crystal & theory & remark & result \\
\hline
a-As38Se25S37 (at.%) & ML-r2SCAN+D3 & a learned potential made the glass & estimated Eg excluding tail states 1.90 eV \\
a-(SiO2)0.745(La2O3)0.242(MgO)0.012 & ML-HSE06 & a learned potential made the glass & estimated Eg including tail states 5.79 eV \\
a-Sc0.35Si0.33Y0.32O0.89N0.52 & ML-r²SCAN & a learned potential made the glass & estimated Eg including tail states 3.12 eV \\
a-Si0.58Al0.32Y0.1O1.42N0.25 & ML-HSE06 & a learned potential made the glass & estimated Eg including tail states 4.84 eV \\
amorphous Si56Mg27Al17 oxide & ML-r²SCAN & a learned potential made the glass & estimated Eg including tail states 4.37 eV \\
a-(Al2O3)0.316(MgO)0.592(TiO2)0.092 & ML-HSE06 & a learned potential made the glass & estimated Eg including tail states 4.66 eV \\
amorphous Sb29Ga13Ge12Te37Se9 & ML-r2SCAN+D3 & a learned potential made the glass & estimated Eg excluding tail states 1.08 eV \\
a-GeO2–MgO (78 mol% GeO2, 22 mol% MgO) & ML-HSE06 & a learned potential made the glass & estimated Eg including tail states 4.48 eV \\
a-Si40As21Te14Se25 (at.%) & ML-HSE06 & a learned potential made the glass & estimated Eg excluding tail states 2.00 eV \\
a-(SiO2)0.544(MgO)0.431(Y2O3)0.026 & ML-r²SCAN & a learned potential made the glass & estimated Eg including tail states 4.38 eV \\
a-Ge20Te34S46 (at.%) & ML-r2SCAN+D3 & a learned potential made the glass & estimated Eg excluding tail states 1.45 eV \\
a-(Al2O3)0.399(GeO2)0.601 & ML-r²SCAN & a learned potential made the glass & estimated Eg including tail states 3.72 eV \\